Rough figures, taken from calculations and perturbed at random

| crystal | space group | system | method | remark | result |
|---|---|---|---|---|---|
| monoclinic HfO2 | P21/c | Sn on Hf's site next to Ti on Hf's site | approximate DFT-HSE06 | - | E_bind (Fermi level at the host's own trapped hole's level, energy released on pairing) 0.15 eV |
| c-In2O3 | - | vacancy-H pair (V_{O}–H_{i}) | approximate DFT-HSE06 | the atom fills the vacancy | E_bind (neutral defects, energy released on pairing) 0.63 eV |
| quartz (SiO2) | P3_221 | Sn-Zr pair (Sn_{Si}–Zr_{Si}) | approximate DFT-HSE06 | - | E_bind (Fermi energy at the valence band edge, energy released on pairing) -0.11 eV |
| cubic diamond (C) | - | S-C pair (S_{C}–C_{i}) | approximate DFT-HSE06 | the host may rearrange around S_C–C_i(0) | E_bind ((S_{C}-C_{i})^{×} from S_{C}^{×} + C_{i}^{×}, energy released on pairing) 5.96 eV |